Estimates for ideal, clean interfaces

cubic Nb3Sn(110)/cubic La2Hf2O7(110) stack; ML-r2SCAN+rVV10 (remark: this method failed a lab check: work of separation); interface separation energy 1.5 J/m2
tetragonal MoO2(101)/columbite MgNb2O6(100) stack; ML-r2SCAN+rVV10 (remark: this method failed a lab check: work of separation); interface separation energy 1.5 J/m2
orthorhombic BaAg2(121)/cubic LaMg2(100) stack; ML-r2SCAN+rVV10; interface separation energy 1.4 J/m2
Cmc21 Rb2S3(010) on Pnma CuSbS2(100); ML-r2SCAN+rVV10; interface separation energy 0.4 J/m2
orthorhombic YGe(010)/tetragonal CdSnAs2(110) stack; ML-r2SCAN+rVV10 (remark: this method failed a lab check: work of separation); interface separation energy 1.6 J/m2
P4/mmm TiAlN2(001) [rock salt (100)] on Pm-3m YPd3(111); ML-r2SCAN+rVV10; interface separation energy 2.4 J/m2
hexagonal LaZn5(10-10)/orthorhombic Ti3B4(001) stack; ML-r2SCAN+rVV10; interface separation energy 2.9 J/m2
trigonal CaSb2O6(11-20)/cubic Si(111) stack; ML-r2SCAN+rVV10; interface separation energy 3.3 J/m2
monoclinic Ta2O5(110)/cubic LiBr(100) stack; ML-r2SCAN+rVV10; interface separation energy 0.6 J/m2
rhombohedral RbHoSe2(10-11)/orthorhombic Ca2SiO4(100) stack; ML-r2SCAN+rVV10; interface separation energy 0.8 J/m2
K(110) deposited on orthorhombic perovskite-structured CaZrO3(001); ML-r2SCAN+rVV10 (remark: this method failed a lab check: a work of adhesion's change between two substrates); work of interfacial separation per unit area 0.5 J/m2
tetragonal PbClF(001)/tetragonal SrHCl(001) stack; ML-r2SCAN+rVV10; interface separation energy 0.6 J/m2
orthorhombic LaYO3(110)/wolframite NiWO4(120) stack; ML-r2SCAN+rVV10; interface separation energy 1.7 J/m2
trirutile MgSb2O6(001)/cubic BaSnO3(100) stack; ML-r2SCAN+rVV10; interface separation energy 1.7 J/m2
Pnma CoB(110) on P-4m2 AlInP2(112) [zincblende (110)]; ML-r2SCAN+rVV10 (remark: this method failed a lab check: work of separation); interface separation energy 2.9 J/m2
D0a TaNi3(100)/tetragonal Bi2O2Te(101) stack; ML-r2SCAN+rVV10 (remark: this method failed a lab check: work of separation); interface separation energy 2.1 J/m2